Rough figures, taken from calculations and perturbed at random

crystal	symmetry	system	functional	remark	result
rhombohedral LaAlO3	-	Mg on Al's site next to Sr on La's site	approximate HSE06	-	neutral-state association energy 0.22 eV
MgO	Fm-3m	B_Mg-F_O pair	approximate HSE06	B_Mg–F_O can rearrange into a lower defect; some electrons of B_Mg(-2) may be the host's own	binding energy when E_F lies at the conduction band's bottom 1.87 eV
rutile GeO2	-	Si at a site normally held by Ge directly beside the H_i defect	approximate HSE06	-	binding energy evaluated at mid-gap 0.05 eV
hexagonal BN	-	O-on-N substitution adjacent to the Mg-on-B substitution	approximate HSE06	-	neutral complex dissociation energy 6.5 eV
monoclinic HfO2	-	Si replacing a Hf atom paired with a Li_i interstitial	approximate HSE06	some electrons of Si_Hf(-2) may be the host's own	reaction energy gain for Si_Hf(-2) + Li_i(+1) → Si_Hf–Li_i(-1) 1.7 eV
β-Si3N4	-	C at a site normally held by N immediately neighbouring substitutional Ti on the Si site	approximate HSE06	-	pair binding energy at total charge -1 -0.12 eV
bixbyite In2O3	-	Al_In-C_O pair	approximate HSE06	the host may rearrange around C_O(+4)	binding energy (positive if they attract) (Al_In(0) + C_O(+4) → Al_In–C_O(+4)) 0.91 eV
monoclinic ZrO2	-	Al_Zr-Ca_Zr pair	approximate HSE06	the host may rearrange around Al_Zr–Ca_Zr(0); the host may rearrange around Ca_Zr(0)	binding energy of the pair in charge state 0 1.2 eV
silicon	-	S substituting for Si adjacent to one N atom in place of a host Si atom	approximate HSE06	-	pair binding energy for a Fermi level at the valence band's top 1.94 eV
HfZrO4	Pc	complex of Sr on the Hf sublattice and N on the O sublattice at nearest-neighbour separation, an ordered alloy	approximate HSE06	-	binding energy for N_O(+3) + Sr_Hf(-2) → N_O–Sr_Hf(+1) 1.4 eV
4H-SiC	-	nearest-neighbour configuration of one Sc atom in place of a host Si atom and one Be atom in place of a host Si atom	approximate HSE06	Be_Si–Sc_Si(+1) can rearrange into a lower defect; Be_Si–Sc_Si can rearrange into a lower defect	binding energy when E_F lies at the valence band's top 1.24 eV
germanium	-	first-neighbour pair formed by substitutional In on the Ge site and the Sn_Ge substitutional defect	approximate HSE06	-	Fermi-level-dependent binding energy at the valence band's top -0.11 eV